Surrogate-model predictions

Compound  Symmetry  System  Functional  Remark  Result
monoclinic hafnium dioxide  -  (Cu_Hf + O_i) complex  surrogate hybrid DFT (HSE06)  shallow levels aren't counted  (-/0) charge transition level above the VBM 1.38 eV
bixbyite indium sesquioxide  -  (Cu_In + Zn_In) complex  surrogate hybrid DFT (HSE06)  shallow levels aren't counted  (2-/-) charge transition level above the VBM 1.87 eV
diamond cubic silicon  Fd-3m  (Zr_Si + Ni_i) complex  ML-predicted hybrid DFT (HSE06)  shallow levels aren't counted  (0/+) charge transition level above the VBM 0.22 eV
cubic Y2O3  Ia-3  B on Y's site next to P on O's site  surrogate hybrid DFT (HSE06)  shallow levels aren't counted  (3+/5+) charge transition level above the VBM 1.88 eV
ordered Hf0.5Zr0.5O2  Pc  (W_Hf + Na_i) complex, compositionally ordered alloy  ML-hybrid DFT (HSE06)  shallow levels aren't counted  (+/2+) charge transition level above the VBM 3.34 eV
4H-silicon carbide  P6_3mc  (B_C + Mg_Si) complex  ML-hybrid DFT (HSE06)  shallow levels aren't counted  (2-/-) charge transition level above the VBM 1.76 eV
w-aluminum nitride  -  (Fe_Al + Fe_i) complex  ML-estimated hybrid DFT (HSE06)  shallow levels aren't counted  (-/0) charge transition level above the VBM 4.13 eV
alpha-aluminium oxide  -  (Be_Al + Mo_Al) complex  ML-hybrid DFT (HSE06)  shallow levels aren't counted  (+/2+) charge transition level above the VBM 2.16 eV
α-quartz silicon dioxide  P3_221  (As_Si + Li_i) complex  ML-predicted hybrid DFT (HSE06)  shallow levels aren't counted  (2-/0) charge transition level above the VBM 7.29 eV
tungstenite (tungsten disulphide)  P6_3/mmc  (Nb_W + Ti_W) complex  ML-hybrid DFT (HSE06)  shallow levels aren't counted  (3-/2-) charge transition level above the VBM 1.25 eV
alpha-quartz germanium oxide  -  complex of an O vacancy and a vanadium interstitial defect  surrogate hybrid DFT (HSE06)  shallow levels aren't counted  (0/+) charge transition level above the VBM 4.45 eV
h-boron nitride  P6_3/mmc  (Mo_B + Se_N) complex  ML-hybrid DFT (HSE06)  shallow levels aren't counted  (2+/3+) charge transition level above the VBM 0.53 eV
monoclinic zirconium oxide  P2_1/c  (P_Zr + Ti_Zr) complex  ML-estimated hybrid DFT (HSE06)  shallow levels aren't counted  (+/2+) charge transition level above the VBM 0.46 eV